Machine-learning estimates, not calculations

ML-HSE06 gives the B–As complex (B_Hf–As_Hf) in monoclinic hafnium oxide (P21/c, monoclinic) a pair binding energy (As_Hf^{3-} + B_Hf^{-} → (As_Hf-B_Hf)^{4-}, energy cost of separating the pair) of 0.36 eV.

ML-predicted HSE06 predicts that B on Cd's site next to F on Te's site in zinc-blende CdTe (F-43m) has a pair binding energy (neutral pair from neutral constituents, energy cost of separating the pair) of 0.75 eV.